# Learned estimates of DFT results for known or invented materials (not simulated directly)

| crystal | symmetry | system | functional | E_surf [J/m2] |
|---|---|---|---|---|
| triclinic Zr6Ta4Mn2FeRu5 | #1 | (110)-oriented surface | ML-r2SCAN | 2.47 |
| triclinic Ba2TiNi6PoO9 | #2 | (114)-oriented surface | ML-r2SCAN+rVV10 | 0.85 |